Estimated by a model fitted to DFT

Crystal	Functional	Remark	Result
hexagonal chromium aluminum carbide (0001)/cubic lead sulfide (111) interface	ML-r2SCAN+rVV10	this method failed a lab check: work of separation	work per unit area to separate the interface into two free surfaces 1.3 J m⁻²
hexagonal ruthenium(0001)/orthorhombic indium phosphate (112) interface	ML-r2SCAN+rVV10	this method failed a lab check: work of separation	work per unit area to separate the interface into two free surfaces 1.4 J m⁻²
Chevrel-phase Mo3Te4(10-11)/C15 ZrW2(110) interface	ML-r2SCAN+rVV10	-	work per unit area to separate the interface into two free surfaces 2.5 J m⁻²
α-V2C(010)/CaFe2O4-type strontium indate (001) interface	ML-r2SCAN+rVV10	this method failed a lab check: work of separation	work per unit area to separate the interface into two free surfaces 2.6 J m⁻²
trigonal tantalum hemicarbide (0001)/orthorhombic Ta5B6(010) interface	ML-r2SCAN+rVV10	-	work per unit area to separate the interface into two free surfaces 6.5 J m⁻²
rhombohedral indium monoselenide (0001)/tetragonal platinum(II) sulfide (101) interface	ML-r2SCAN+rVV10	-	work per unit area to separate the interface into two free surfaces 0.3 J m⁻²
hexagonal Mo2GaC(10-12)/orthorhombic yttrium monosilicide (010) interface	ML-r2SCAN+rVV10	-	work per unit area to separate the interface into two free surfaces 2.3 J m⁻²
rhombohedral LiPb(11-20)/cubic BaMoO3(100) interface	ML-r2SCAN+rVV10	-	work per unit area to separate the interface into two free surfaces 1.3 J m⁻²
fcc platinum(110)/tetragonal CoPt(001) interface	ML-r2SCAN+rVV10	-	work per unit area to separate the interface into two free surfaces 5 J m⁻²
fluorite calcium fluoride (110)/rhombohedral BiAlO3(11-20) interface	ML-r2SCAN+rVV10	-	work per unit area to separate the interface into two free surfaces 1.2 J m⁻²
I41md TaP(001) on F-43m GaN(100)	ML-r2SCAN+rVV10	this method failed a lab check: work of separation	work per unit area to separate the interface into two free surfaces 6.2 J m⁻²
tetragonal Cu2HgSiTe4(001)/rhombohedral NaRhO2(10-14) interface	ML-r2SCAN+rVV10	-	work per unit area to separate the interface into two free surfaces 0.9 J m⁻²
Heusler Co2FeSi(111)/orthorhombic aluminum titanate (010) interface	ML-r2SCAN+rVV10	this method failed a lab check: work of separation	work per unit area to separate the interface into two free surfaces 1.3 J m⁻²
F-43m ZnSe(110) on P4/nmm BiOBr(001)	ML-r2SCAN+rVV10	-	work per unit area to separate the interface into two free surfaces 0.2 J m⁻²
Ce(001) on GeO2(0001) (quartz structure)	ML-r2SCAN+rVV10	this method failed a lab check: a work of adhesion's change between two substrates	reversible work per unit area to separate the interface into two free surfaces 1 J m⁻²
interface between cobalt aluminide (110) and hafnium nitride (001)	ML-r2SCAN+rVV10	this method has passed no lab check, and failed one on pairs that react	reversible work per unit area to separate the interface into two free surfaces 3.1 J m⁻²
fcc aluminum(111)/tetragonal lanthanum oxyfluoride (101) interface	ML-r2SCAN+rVV10	this method failed a lab check: work of separation	work per unit area to separate the interface into two free surfaces 1 J m⁻²
interface between ruthenium(0001) and V-terminated vanadium aluminum carbide (0001)	ML-r2SCAN+rVV10	this method has passed no lab check, and failed one on pairs that react	reversible work per unit area to separate the interface into two free surfaces 6 J m⁻²
P4/mmm SrNb4O6(001) on C2/m CuAl(11-2)	ML-r2SCAN+rVV10	-	work per unit area to separate the interface into two free surfaces 1.3 J m⁻²
CaCu5-type YCo5(11-21)/fcc platinum(111) interface	ML-r2SCAN+rVV10	-	work per unit area to separate the interface into two free surfaces 4.5 J m⁻²
I4/mmm Sr4P2O(001) on Fm-3m NaH(100)	ML-r2SCAN+rVV10	-	work per unit area to separate the interface into two free surfaces 0.4 J m⁻²
MAX-phase V2GaC(0001)/α-SnWO4(010) interface	ML-r2SCAN+rVV10	this method failed a lab check: work of separation	work per unit area to separate the interface into two free surfaces 1.4 J m⁻²
P-3m1 SnS2(0001) on R-3m AgScO2(11-20)	ML-r2SCAN+rVV10	-	work per unit area to separate the interface into two free surfaces 0.5 J m⁻²
P-3m1 Li2CeP2(10-11) on P42/mnm SnO2(100)	ML-r2SCAN+rVV10	-	work per unit area to separate the interface into two free surfaces 0.8 J m⁻²
Pnma LaAsTe(001) on F-43m ZnSe(100)	ML-r2SCAN+rVV10	-	work per unit area to separate the interface into two free surfaces 0.8 J m⁻²
trigonal Ni2In3(01-11)/hexagonal magnesium(0001) interface	ML-r2SCAN+rVV10	-	work per unit area to separate the interface into two free surfaces 1.5 J m⁻²
P-62m Pt2Ge(10-11) on Pmn21 AgCd2GaS4(100)	ML-r2SCAN+rVV10	this method failed a lab check: work of separation	work per unit area to separate the interface into two free surfaces 1.5 J m⁻²
P42/mnm RuO2(100) on P42/mnm IrO2(100)	ML-r2SCAN+rVV10	-	work per unit area to separate the interface into two free surfaces 4.9 J m⁻²
ε-ZnO2H2(101)/cubic barium sulfide (100) interface	ML-r2SCAN+rVV10	-	work per unit area to separate the interface into two free surfaces 0.6 J m⁻²
interface between scandium(0001) and lithium carbonate (001)	ML-r2SCAN+rVV10	this method failed a lab check: a work of adhesion's change between two substrates	reversible work per unit area to separate the interface into two free surfaces 0.6 J m⁻²
B2 HoRh(111)/tetragonal Sr4P2O(101) interface	ML-r2SCAN+rVV10	this method failed a lab check: work of separation	work per unit area to separate the interface into two free surfaces 1.8 J m⁻²
orthorhombic Cu3Sn(001)/orthorhombic ditungsten carbide (111) interface	ML-r2SCAN+rVV10	-	work per unit area to separate the interface into two free surfaces 3.3 J m⁻²